Learned estimates of DFT results for known or invented materials (not first-principles results):

We ran ML-PBEsol on the (101) surface of FeK2N4 (I4/mmm) and found that its surface energy is 0.3 J m-2.

When YPtSi (Ia-3) is calculated with ML-PBEsol + spin-orbit coupling, the electrical resistivity at 300 K is 89 uOhm cm.

We ran ML-r2SCAN+rVV10 with HSE06 band edges on the Si$_{3}$N$_{4}$(10$\bar{1}$0) (β-silicon nitride structure)–AgMg(110) interface and found that its electron injection barrier is 3.3 eV.

When CrMn$_{2}$S$_{6}$Sb(10$\bar{1}$) (C2/c) is calculated with ML-r2SCAN+rVV10, the vacuum work function is 5.5 eV.

When amorphous Si69Ni23Ca8 oxide is calculated with ML-r2SCAN+rVV10 (remark: a learned potential made the glass), the E is 67 GPa.

We ran ML-HSE06 + spin-orbit coupling on a Ga$_{0.625}$Al$_{0.375}$As/MgS heterostructure, pseudomorphic on Zn$_{0.3125}$Mg$_{0.6875}$S(001) (remark: this method failed a lab check) and found that its VBO (Al$_{0.375}$Ga$_{0.625}$As relative to MgS) is 2.4 eV.

When Ag$_{2}$Si (Fm$\bar{3}$m) is calculated with ML-PBEsol + spin-orbit coupling, the electrical resistivity at 300 K is 9 uOhm cm.

When single-layer GaTe contacted by TiN(100) is calculated with ML-r2SCAN+rVV10, the work of separation without relaxation is 0.5 J m-2.

We ran ML-r2SCAN on Pd5Te (C2/m) and found that its bare plasma frequency ω$_{pl}$ is 3.9 eV.

We ran an ML model of a dielectric-dependent hybrid + spin-orbit coupling on β-In0.25Ga1.75O3/β-Al1.5Ga0.5O3 on β-Ga2O3(001) (remark: this method failed a lab check) and found that its VBO (β-In$_{0.25}$Ga$_{1.75}$O$_{3}$ relative to β-Al$_{1.5}$Ga$_{0.5}$O$_{3}$) is 0.3 eV.

When Ge$_{3}$N$_{4}$(10$\bar{1}$0) covered by ZnO(11$\bar{2}$0) is calculated with ML-r2SCAN+rVV10 (remark: this method failed a lab check), the ideal work of separation is 1.9 J m-2.

When amorphous Zn65Mg35 oxide is calculated with ML-r2SCAN (remark: a learned potential made the glass), the static relative permittivity ε$_{r}$ is 11.